Machine-learning estimates, not calculations

formula & theory & remark & work of separation [J/m²] \\
\hline
La$_{2}$BiO$_{2}$(103) (I4/mmm) on a NbRu(111) (P4/mmm) substrate & ML-predicted r²SCAN+rVV10 & - & 2.4 \\
MoN(10−10) covered by Pt(001) & ML-predicted r²SCAN+rVV10 & this method has passed no lab check, and failed one on pairs that react & 3.4 \\
Pnma ZrGe(010) on Cmcm HfSi2(010) & ML-predicted r²SCAN+rVV10 & - & 3.2 \\
Ni$_{3}$Sn$_{4}$(001) (C2/m) on a DyH$_{2}$(110) (Fm-3m) substrate & ML-predicted r²SCAN+rVV10 & - & 1.6 \\
CaCN$_{2}$(11-20) (R-3m) on a K$_{2}$Te(110) (Fm-3m) substrate & ML-predicted r²SCAN+rVV10 & - & 0.7 \\
CaCl$_{2}$(010) (Pnnm) on a NaRhO$_{2}$(10-14) (R-3m) substrate & ML-predicted r²SCAN+rVV10 & - & 0.8 \\
HfTe$_{2}$(0001) (P-3m1) on a Mo$_{2}$C(101) (Pbcn) substrate & ML-predicted r²SCAN+rVV10 & - & 1.6 \\
Fd-3m NdMg2(111) on P6/mmm VB2(10-11) & ML-predicted r²SCAN+rVV10 & - & 2.8 \\
PaAs(100) (Fm-3m) on a RuAl(100) (Pm-3m) substrate & ML-predicted r²SCAN+rVV10 & - & 5.7 \\
P4/mmm BaNb4O6(001) on F-43m AlSb(110) & ML-predicted r²SCAN+rVV10 & this method failed a lab check: work of separation & 0.6 \\
Pm-3m LaZn(110) on Pnma GdAlO3(100) & ML-predicted r²SCAN+rVV10 & this method failed a lab check: work of separation & 1.7 \\
Ta$_{6}$S(001) (C2/c) on a Pt$_{2}$Si(101) (I4/mmm) substrate & ML-predicted r²SCAN+rVV10 & - & 4.2 \\
Tl$_{2}$O(0001) (R-3m) on a B$_{6}$As(01-12) (R-3m) substrate & ML-predicted r²SCAN+rVV10 & - & 0.8 \\
NiS(10-11) (R3m) on an Al(111) (Fm-3m) substrate & ML-predicted r²SCAN+rVV10 & - & 2 \\
P-4m2 AlGaAs2(112) [zincblende (110)] on Pnma SrHfO3(001) & ML-predicted r²SCAN+rVV10 & - & 1.6 \\
ZnTe(110) (F-43m) on a Xe(110) (Fm-3m) substrate & ML-predicted r²SCAN+rVV10 & - & 0.2 \\